crystal  space group  case  functional  remark  result
BeSiAsN  I2₁2₁2₁  point defect V_As  ML-DD-RSH-CAM  further charges may be stable  charge-state transition level (+1/0) referenced to the VBM 1.33 eV
TaAuGa  P1  -  ML-DFT (r2SCAN)  -  G-modulus 60 GPa
K₂BaSiSe₄  I4̄2m  -  ML-r2SCAN+rVV10  -  mh* 1.29 mₑ
FeCo3B4  Pmm2  (001) surface  ML-DFT (r2SCAN)  -  WF 4.83 eV
Fr₂UTe₂O₁₀  P1  (111̄) surface, from the bulk band edges  ML-DFT (r2SCAN)  -  ionisation energy 6.42 eV
RbLaSe₂ (0001) deposited on cubic C (111)  -  -  ML-r2SCAN+rVV10 with HSE06 band edges  -  valence-band edge of RbLaSe₂ above that of C 2.27 eV
Sc9Mn12Sb3Se32  Cmce  -  ML-r2SCAN+D4  -  G-modulus 26.2 GPa
GaSiP₃  Pnma  -  ML-DFT (r2SCAN)  -  G-modulus 57 GPa
Tb2Ti2O5S2  I4/mmm  Nb on Ti's site  ML-r2SCAN with HSE06 band edges  further charges may be stable; 4f levels left out  charge-state transition level (+1/0) referenced to the VBM 1.80 eV
NaYGe  P3̄m1  (011̄2) surface  ML-DFT (r2SCAN)  -  WF 2.82 eV
Ni₂GaAs  Pmn2₁  -  ML-DFT (r2SCAN)  -  G-modulus 61 GPa
C₁₆H₁₀Br₄I₂N₆O₂  P1̄  -  ML-r2SCAN+rVV10  -  mh* 4.6 mₑ
β-Al₀.₅In₀.₂₅Ga₁.₂₅O₃/β-Ga₀.₇₅Al₁.₂₅O₃ heterostructure on a (2̄01) β-Al₁.₂₅In₀.₅Ga₀.₂₅O₃ substrate  -  -  an ML model of a dielectric-dependent hybrid + spin-orbit coupling  this method failed a lab check  valence-band edge of β-Al₀.₅In₀.₂₅Ga₁.₂₅O₃ above that of β-Al₁.₂₅Ga₀.₇₅O₃ 0.40 eV
Sr₃Zr₂Ta₆Ag₆P₆  I4/mmm  neutral point defect V_Sr, Sr-rich  ML-DFT (r2SCAN)  -  E_f 2.82 eV
WMn₄Sn₄  C2/m  -  ML-DFT (r2SCAN)  -  G-modulus 36.3 GPa
Zn₆Te₃Se₂S  Pbcn  (001) surface  ML-r2SCAN+rVV10  -  ionisation energy 5.67 eV